# Properties predicted by machine learning (not simulated directly)

VPt deposited on 6H-SiC(0001) / ML-r²SCAN / interface energy 1.29 J/m2
NiGa deposited on GaN(0001) / ML-r²SCAN / interface energy 1.42 J/m2
IrO2 deposited on CdS(10-10) / ML-r²SCAN / interface energy 0.26 J/m2
TiCu2Al deposited on AlGaAs2(001) / ML-r²SCAN / interface energy 0.95 J/m2